Estimates, from a fitted model

The ML-estimated thermal conductivity exhibited by Al0.42In0.58P [P63mc] is 3.42 W/(m K). The ML-estimated Young's modulus exhibited by Nb0.91V0.09Si is 280 gigapascals. The ML-estimated bulk modulus exhibited by CdB2 is 150 GPa. The ML-estimated E_g exhibited by Ca0.9Sr0.1Cu2GeO4 is 2.19 eV. The ML-estimated bulk modulus exhibited by CaP2 is 54 GPa. The ML-estimated average atomic volume exhibited by Mn2CrMoO6 is 10.99 Å³. The ML-estimated melting point T_m exhibited by CuBiF2S6 is 720 K. The ML-estimated E_g exhibited by Ni0.02Cu0.98Co2O4 [Fd-3m] is 1.03 eV.